Within an ML model of the study of a defect (r2SCAN, against HSE06's band edges), interstitial Na in K<sub>2</sub>LiTaO<sub>4</sub> (space group I-4, tetragonal) (remark: further charges may be stable) is found to have a ΔE<sub>f</sub> of the defect at midgap under optimal growth conditions for its formation of -0.29 eV.

Within ML-r2SCAN with HSE06 band edges, S at the P position in PtSi<sub>3</sub>P<sub>2</sub> (space group P1, triclinic) (growth conditions giving the lowest defect formation energy) (remark: further charges may be stable) is found to have a midgap formation energy of 0.62 eV.

Li at the Zn position in Zn<sub>2</sub>SiO<sub>4</sub> (zinc silicate) (space group I-42d, tetragonal) (growth conditions giving the lowest defect formation energy) was studied in ML-r2SCAN with HSE06 band edges (remark: further charges may be stable), where its midgap formation energy equals 0.87 eV.

Interstitial Ta in YTiTaO6 (space group P-31c) (in the growth that favours it most) was studied in ML-r2SCAN with HSE06 band edges (remark: further charges may be stable), where its midgap formation energy equals -2.12 eV.

Interstitial Ir in MgMoO<sub>4</sub> (magnesium molybdate) (space group C2/m, monoclinic) was studied in an ML model of the study of a defect (r2SCAN, against HSE06's band edges) (remark: further charges may be stable), where its ΔE<sub>f</sub> of the defect at midgap under optimal growth conditions for its formation equals 3.29 eV.

Al at the Si position in Si<sub>3</sub>P<sub>4</sub> (space group P-43m, cubic) (growth conditions giving the lowest defect formation energy) was studied in ML-r2SCAN with HSE06 band edges (remark: further charges may be stable), where its midgap formation energy equals 0.81 eV.

Within an ML model of the study of a defect (r2SCAN, against HSE06's band edges, with one trapped carrier's self-interaction removed), interstitial H in LiZr<sub>2</sub>Sn<sub>3</sub>TaO<sub>13</sub> (space group P2<sub>1</sub>, monoclinic) (remark: further charges may be stable) is found to have a ΔE<sub>f</sub> of the defect at midgap under optimal growth conditions for its formation of -0.29 eV.

F at the O position in Sr<sub>2</sub>P<sub>6</sub>O<sub>17</sub> (space group P2<sub>1</sub>, monoclinic) (growth conditions giving the lowest defect formation energy) was studied in ML-r2SCAN with HSE06 band edges (remark: further charges may be stable), where its midgap formation energy equals 0.94 eV.

Interstitial Ag in ZrSiO<sub>4</sub> (zirconium silicate) (space group I4<sub>1</sub>/a, tetragonal) was studied in an ML model of the study of a defect (r2SCAN, against HSE06's band edges) (remark: further charges may be stable), where its ΔE<sub>f</sub> of the defect at midgap under optimal growth conditions for its formation equals 7.36 eV.

Within an ML model of the study of a defect (r2SCAN, against HSE06's band edges), interstitial Fe in corundum-type Mg<sub>4</sub>Nb<sub>2</sub>O<sub>9</sub> (remark: further charges may be stable) is found to have a ΔE<sub>f</sub> of the defect at midgap under optimal growth conditions for its formation of 0.86 eV.

Within ML-r2SCAN with HSE06 band edges, the O self-interstitial in SrB<sub>2</sub>O<sub>4</sub> (strontium metaborate) (space group R-3c, rhombohedral) (growth conditions giving the lowest defect formation energy) (remark: further charges may be stable) is found to have a midgap formation energy of 1.53 eV.

Within ML-r2SCAN+rVV10 with HSE06 band edges, Sn at the Sb position in Sb<sub>2</sub>Te<sub>3</sub> (antimony telluride) (space group R-3m, rhombohedral) (growth conditions giving the lowest defect formation energy) (remark: further charges may be stable) is found to have a midgap formation energy of -0.23 eV.